Q: What does ML-DFT (r2SCAN) give for GaCr$_{3}$NiSe$_{8}$ (R3m)?
A: The elastic constant C$_{11}$ is 98 GPa.

Q: What does ML-DFT (r2SCAN) give for CaNi$_{5}$As$_{3}$ (Cmcm)?
A: The elastic constant C$_{11}$ is 206 GPa.

Q: What does ML-DFT (r2SCAN) give for Mg5BeAl2Ni4 (Immm)?
A: The elastic constant C$_{11}$ is 152 GPa.

Task: estimate the ML-DFT (r2SCAN) result for Nb$_{4}$C$_{3}$N (R-3m).
Answer: elastic constant C$_{11}$ 562 GPa

Task: estimate the ML-DFT (r2SCAN) result for ordered Hf$_{1.5}$Ti$_{0.5}$OSe (P3m1).
Answer: elastic constant C$_{11}$ 266 GPa

Task: estimate the ML-DFT (r2SCAN) result for CrSiTe (Pca2$_{1}$).
Answer: elastic constant C$_{11}$ 143 GPa

Q: What does ML-r2SCAN+U give for Ca$_{2}$CoZrO$_{6}$ (P2$_{1}$/c)?
A: The elastic constant C$_{11}$ is 282 GPa.

Task: estimate the ML-r2SCAN+rVV10 result for HgSnAs2 (R-3m).
Answer: elastic constant C$_{11}$ 105 GPa

Task: estimate the ML-DFT (r2SCAN) result for Sc$_{3}$Ta$_{3}$In$_{9}$Co$_{12}$B$_{13}$ (Cm).
Answer: elastic constant C$_{11}$ 297 GPa

Q: What does ML-DFT (r2SCAN) give for Ir$_{2}$Tl$_{5}$ (Pbam)?
A: The elastic constant C$_{11}$ is 104 GPa.

Task: estimate the ML-DFT (r2SCAN) result for CeY$_{3}$Sc$_{2}$In$_{2}$C$_{2}$ (P-62m).
Answer: elastic constant C$_{11}$ 150 GPa

Q: What does ML-DFT (r2SCAN) give for In$_{8}$Ga$_{5}$Sn (Cmce)?
A: The elastic constant C$_{11}$ is 62 GPa.

Q: What does ML-DFT (r2SCAN) give for La$_{9}$Al$_{3}$P$_{2}$ (P-3m1)?
A: The elastic constant C$_{11}$ is 76 GPa.

Task: estimate the ML-DFT (r2SCAN) result for Ca2GeSi2 (P-3m1).
Answer: elastic constant C$_{11}$ 104 GPa

Q: What does ML-DFT (r2SCAN) give for CaMg$_{12}$ (I4/mmm)?
A: The elastic constant C$_{11}$ is 78 GPa.

Q: What does ML-DFT (r2SCAN) give for HfZr3Cu2 (F-43m)?
A: The elastic constant C$_{11}$ is 173 GPa.